Values estimated by a neural network for possibly hypothetical materials (not calculations).

## SrHf4Se8 [R-3m, rhombohedral]
ML-HSE06 results
predicted electronic band gap: 0.00 eV

## La3Mo/SiO2 stack
ML-r²SCAN results
remark: a learned potential made the glass; this method failed a lab check
metal gate effective work function: 3.08 eV

## bilayer Na2Hf(OH)6
ML-r²SCAN+rVV10 results
remark: this method failed a lab check
interfacial work of separation: 0.456 J m-2

## trigonal Mg3Sb2 (0001)/cubic TaRuSb (110) heterostructure
ML-r²SCAN+rVV10 with HSE06 band edges results
hole barrier from Mg3Sb2 into TaRuSb: -0.01 eV

## film of cubic Ir (111) on trigonal Nd2O2Se (01-11), fit 2
ML-r²SCAN+rVV10 results
remark: this method failed a lab check
separation work: 1.54 J m-2

## Fr3KCl4 [Cmmm], (001) surface
ML-r²SCAN+rVV10 results
valence band maximum below the vacuum level: 5.74 eV

## ScMgZrIr [F-43m, cubic], (211) surface plane
an ML model of the study of adsorption in HSE06+D4 (starting from r²SCAN's structures) results
HSE06-D4 adsorption energy of CH3: -0.30 eV

## Ag2TiGeO5 [Cmc2_1, orthorhombic], (310) surface plane, from the bulk band edges
ML-HSE06 results
valence band maximum below the vacuum level: 6.90 eV

## Nb6VW2 [C2/m, monoclinic]
ML-r²SCAN results
ħω_p: 5.44 eV

## Na4Si2S5 [P-1], (13-1) surface
an ML model of the study of adsorption in HSE06 (starting from r²SCAN's structures) results
F adsorption energy (HSE06): 0.48 eV

## film of cubic Fe (110) on cubic InP (110)
ML-r²SCAN+rVV10 results
remark: this method failed a lab check
separation work: 2.56 J m-2

## K2MgSnO4 [I-4, tetragonal], Rh(O) defect
ML-r²SCAN with HSE06 band edges results
remark: further charges may be stable
(+/0) CTL above the VBM: 2.06 eV

## Cr8GaFeAg2S16 [C2], (11-1) surface, from the bulk band edges
ML-HSE06 results
valence band maximum below the vacuum level: 6.20 eV

## Al0.7Ga0.3O1.09N0.27/single-layer WSe2 gate stack
ML-r²SCAN with hybrid band edges results
remark: a learned potential made the glass; this method failed a lab check
ΔE_c (Al0.7Ga0.3O1.09N0.27 relative to WSe2): 0.51 eV

## CdClBr [Fd-3, cubic]
ML-r²SCAN+D4 results
G: 11.2 GPa

## tetragonal ZnIn2Se4 (100)/rhombohedral RbTbSe2 (10-14) heterostructure
ML-r²SCAN+rVV10 with HSE06 band edges results
remark: 4f levels left out
hole barrier from ZnIn2Se4 into RbTbSe2: -1.27 eV